These calculated values have been blurred a little, so none is exact

Q: What does approximate DFT-HSE06 give for the S–S complex (S_C–S_C) in 4H-carborundum?
A: The Eb (energy cost of separating the pair) for S_C (q = 0) + S_C (q = +1) -> (S_C–S_C) (q = +1) is -0.06 eV.

Task: estimate the approximate DFT-HSE06 result for C on Al's site next to Zr on Al's site in α-Al2O3 [R-3c] (remark: C_Al–Zr_Al(0) has rearranged away from the named sites).
Answer: Eb (energy cost of separating the pair) for C_Al (q = -1) + Zr_Al (q = +1) -> (C_Al–Zr_Al) (q = 0) 2.05 eV

Task: estimate the approximate DFT-HSE06 result for F on O's site next to Si on Hf's site in HfZrO4 [Pc] (an ordered alloy).
Answer: Eb (energy cost of separating the pair) for F_O (q = +1) + Si_Hf (q = 0) -> (F_O–Si_Hf) (q = +1) 0.97 eV

Q: What does approximate DFT-HSE06 give for the Ca–N complex (Ca_Hf–N_O) in baddeleyite-type hafnium(IV) oxide?
A: The (3+/2+) triple donor level above the valence band is 0.59 eV.